Surrogate-model predictions

At the ML-r2SCAN+rVV10 level, tetragonal MoO₂ (100)/Zr (0001) shows a work of separation W_sep of 3.96 J/m^2.